β-Al1.25In0.5Ga0.25O3–β-Ga2O3 heterointerface (substrate: β-Al0.5In0.5GaO3(010)) by an ML model of a dielectric-dependent hybrid with spin–orbit coupling (remark: this method failed a lab check) -> conduction band offset ΔE_c (positive if lower in β-Al1.25In0.5Ga0.25O3) -0.48 eV
La0.5Y0.5Sc0.75Lu0.25O3–LaSc0.75Lu0.25O3 heterointerface (substrate: GdScO3(001)) by an ML model of a dielectric-dependent hybrid with spin–orbit coupling (remark: this method failed a lab check) -> conduction band offset ΔE_c (positive if lower in La0.5Y0.5Sc0.75Lu0.25O3) -0.12 eV
KNbO3/SrHfO3 on PbHfO3(001) by an ML model of a dielectric-dependent hybrid with spin–orbit coupling (remark: this method failed a lab check) -> conduction band offset ΔE_c (positive if lower in KNbO3) 2.99 eV
NaTa0.75Nb0.25O3–potassium tantalate heterointerface (substrate: LaYO3(001)) by an ML model of a dielectric-dependent hybrid with spin–orbit coupling (remark: this method failed a lab check) -> conduction band offset ΔE_c (positive if lower in NaTa0.75Nb0.25O3) 0.03 eV
KNb0.75Sb0.25O3–SrSn0.5Ti0.5O3 heterointerface (substrate: LaInO3(001)) by an ML model of a dielectric-dependent hybrid with spin–orbit coupling (remark: this method failed a lab check) -> conduction band offset ΔE_c (positive if lower in KNb0.75Sb0.25O3) 1.66 eV
PbHf0.75Sn0.25O3–lead hafnate heterointerface (substrate: CaZr0.5Ge0.5O3(001)) by an ML model of a dielectric-dependent hybrid with spin–orbit coupling (remark: this method failed a lab check) -> conduction band offset ΔE_c (positive if lower in PbHf0.75Sn0.25O3) 0.15 eV
YAl0.25In0.75O3–lead hafnate heterointerface (substrate: SrTiO3(001)) by an ML model of a dielectric-dependent hybrid with spin–orbit coupling (remark: this method failed a lab check) -> conduction band offset ΔE_c (positive if lower in YAl0.25In0.75O3) -1.63 eV
YInO3/Ba0.5Pb0.5ZrO3 on NaTa0.25Nb0.75O3(001) by an ML model of a dielectric-dependent hybrid with spin–orbit coupling (remark: this method failed a lab check) -> conduction band offset ΔE_c (positive if lower in YInO3) -0.75 eV
β-Al0.75In0.25GaO3–β-Al1.5In0.25Ga0.25O3 heterointerface (substrate: β-Al0.5In0.25Ga1.25O3(001)) by an ML model of a dielectric-dependent hybrid with spin–orbit coupling (remark: this method failed a lab check) -> conduction band offset ΔE_c (positive if lower in β-Al0.75In0.25GaO3) 0.42 eV
LaInO3/PbZr0.75Sn0.25O3 on SrHfO3(001) by an ML model of a dielectric-dependent hybrid with spin–orbit coupling (remark: this method failed a lab check) -> conduction band offset ΔE_c (positive if lower in LaInO3) -0.96 eV
yttrium indium oxide–silver tantalate heterointerface (substrate: Ba0.5Pb0.5HfO3(001)) by an ML model of a dielectric-dependent hybrid with spin–orbit coupling (remark: this method failed a lab check) -> conduction band offset ΔE_c (positive if lower in YInO3) -0.88 eV
strontium hafnate–KTa0.5Nb0.5O3 heterointerface (substrate: Ba0.5Pb0.5Zr0.5Ge0.5O3(001)) by an ML model of a dielectric-dependent hybrid with spin–orbit coupling (remark: this method failed a lab check) -> conduction band offset ΔE_c (positive if lower in SrHfO3) -2.75 eV